Values estimated by a neural network.

When hexagonal YNi6Ga4 in P-6m2 is calculated with ML-r²SCAN, the resistivity times mean free path is 14.2 ×10⁻¹⁶ Ω m². We ran ML-r²SCAN on C5NbIr6 in Immm and found that its resistivity times mean free path is 12.6 ×10⁻¹⁶ Ω m². When beta-NbPt3 is calculated with ML-r²SCAN, the resistivity times mean free path is 22.2 ×10⁻¹⁶ Ω m². When orthorhombic CaMg3Rh in Pna21 is calculated with ML-r²SCAN, the resistivity times mean free path is 18.2 ×10⁻¹⁶ Ω m².